Values estimated by a neural network:

Si0.96875Sn0.03125/Ge on Si(110); ML-HSE06 with spin–orbit coupling (remark: this method failed a lab check); barrier height for electrons going from the first layer to the second layer: 0.2 eV
Hg0.125Cd0.3125Mg0.5625S0.75Te0.25/Al0.75Ga0.25P on GaAs(001); ML-HSE06 with spin–orbit coupling (remark: this method failed a lab check); barrier height for electrons going from the first layer to the second layer: 0.2 eV
InₓAl₁₋ₓAs (x = 0.4375)–In₀.₃₇₅Ga₀.₆₂₅As₀.₃₇₅P₀.₆₂₅ heterointerface, pseudomorphic on AlP(001); ML-HSE06 with spin–orbit coupling (remark: this method failed a lab check); barrier height for electrons going from the first layer to the second layer: 0.2 eV
InₓGa₁₋ₓAs (x = 0.25)–In₀.₅₆₂₅Ga₀.₄₃₇₅As₀.₀₆₂₅P₀.₉₃₇₅ heterointerface, pseudomorphic on GaAs(001); ML-HSE06 with spin–orbit coupling (remark: this method failed a lab check); barrier height for electrons going from the first layer to the second layer: 0.3 eV
In0.625Al0.375As/In0.5Ga0.5As0.875P0.125 on InP(001); ML-HSE06 with spin–orbit coupling (remark: this method failed a lab check); barrier height for electrons going from the first layer to the second layer: -0.3 eV
InAs₁₋ₓPₓ (x = 0.375)–InₓAl₁₋ₓAs (x = 0.5) heterointerface, pseudomorphic on InAs₀.₆₂₅P₀.₃₇₅(110); ML-HSE06 with spin–orbit coupling (remark: this method failed a lab check); barrier height for electrons going from the first layer to the second layer: 0.4 eV
InAs–Al₀.₉₃₇₅Ga₀.₀₆₂₅As₀.₁₈₇₅Sb₀.₈₁₂₅ heterointerface, pseudomorphic on InP(001); ML-HSE06 with spin–orbit coupling (remark: this method failed a lab check); barrier height for electrons going from the first layer to the second layer: 1.1 eV
In0.875Al0.125As/AlAs0.5Sb0.5 on GaSb(001); ML-HSE06 with spin–orbit coupling (remark: this method failed a lab check); barrier height for electrons going from the first layer to the second layer: 0.9 eV
CdₓMg₁₋ₓSe (x = 0.3125)–HgₓMg₁₋ₓSe (x = 0.1875) heterointerface, pseudomorphic on InP(001); ML-HSE06 with spin–orbit coupling (remark: this method failed a lab check); barrier height for electrons going from the first layer to the second layer: -0.2 eV
CdS0.0625Se0.9375/In0.5Al0.5As0.9375Sb0.0625 on InP(001); ML-HSE06 with spin–orbit coupling (remark: this method failed a lab check); barrier height for electrons going from the first layer to the second layer: 0.6 eV
In₀.₃₁₂₅Ga₀.₆₈₇₅As₀.₇₅Sb₀.₂₅–GaAs heterointerface, pseudomorphic on InAs(001); ML-HSE06 with spin–orbit coupling (remark: this method failed a lab check); barrier height for electrons going from the first layer to the second layer: 0.0 eV
Al0.1875Ga0.8125P/AlAs0.75Sb0.25 on Ge0.9Sn0.1(001); ML-HSE06 with spin–orbit coupling (remark: this method failed a lab check); barrier height for electrons going from the first layer to the second layer: 0.3 eV
Hg₀.₃₇₅Zn₀.₆₂₅S₀.₁₂₅Te₀.₈₇₅–CdSe₁₋ₓTeₓ (x = 0.625) heterointerface, pseudomorphic on MgSe₀.₁₈₇₅Te₀.₈₁₂₅(110); ML-HSE06 with spin–orbit coupling (remark: this method failed a lab check); barrier height for electrons going from the first layer to the second layer: 0.2 eV
Si₁₋ₓGeₓ (x = 0.84375)–Si₁₋ₓGeₓ (x = 0.25) heterointerface, pseudomorphic on Si₀.₃₇₅Ge₀.₆₂₅(001); ML-HSE06 with spin–orbit coupling (remark: this method failed a lab check); barrier height for electrons going from the first layer to the second layer: -0.5 eV
AlₓGa₁₋ₓN (x = 0.0625)–In₀.₀₆₂₅Al₀.₁₈₇₅Ga₀.₇₅N heterointerface, pseudomorphic on GaN(101̄0); ML-HSE06 with spin–orbit coupling (remark: this method failed a lab check); barrier height for electrons going from the first layer to the second layer: 0.0 eV
GaAs–Al₀.₄₃₇₅Ga₀.₅₆₂₅As₀.₇₅Sb₀.₂₅ heterointerface, pseudomorphic on Si(110); ML-HSE06 with spin–orbit coupling (remark: this method failed a lab check); barrier height for electrons going from the first layer to the second layer: -0.2 eV
AlₓGa₁₋ₓAs (x = 0.3125)–Al₀.₈₇₅Ga₀.₁₂₅As₀.₇₅P₀.₂₅ heterointerface, pseudomorphic on Si₀.₅Ge₀.₅(001); ML-HSE06 with spin–orbit coupling (remark: this method failed a lab check); barrier height for electrons going from the first layer to the second layer: -0.2 eV
InₓAl₁₋ₓAs (x = 0.8125)–InₓAl₁₋ₓAs (x = 0.625) heterointerface, pseudomorphic on InP(001); ML-HSE06 with spin–orbit coupling (remark: this method failed a lab check); barrier height for electrons going from the first layer to the second layer: 0.3 eV
Si₁₋ₓGeₓ (x = 0.5)–Ge heterointerface, pseudomorphic on Si(110); ML-HSE06 with spin–orbit coupling (remark: this method failed a lab check); barrier height for electrons going from the first layer to the second layer: 0.0 eV
In0.1875Ga0.8125As0.6875Sb0.3125/Zn0.0625Cd0.25Mg0.6875Se on GaP0.25Sb0.75(110); ML-HSE06 with spin–orbit coupling (remark: this method failed a lab check); barrier height for electrons going from the first layer to the second layer: 0.5 eV
CdSe–CdSe heterointerface, pseudomorphic on ZnTe(001); ML-HSE06 with spin–orbit coupling (remark: this method failed a lab check); barrier height for electrons going from the first layer to the second layer: 0.0 eV
GaAs0.5Sb0.5/CdS on GaSb(001); ML-HSE06 with spin–orbit coupling (remark: this method failed a lab check); barrier height for electrons going from the first layer to the second layer: -0.1 eV
In0.25Ga0.75Sb/In0.5Ga0.5As0.8125P0.1875 on GaAs(001); ML-HSE06 with spin–orbit coupling (remark: this method failed a lab check); barrier height for electrons going from the first layer to the second layer: -0.2 eV
Al0.375Ga0.625Sb/Al0.625Ga0.375Sb on GaSb(001); ML-HSE06 with spin–orbit coupling (remark: this method failed a lab check); barrier height for electrons going from the first layer to the second layer: 0.1 eV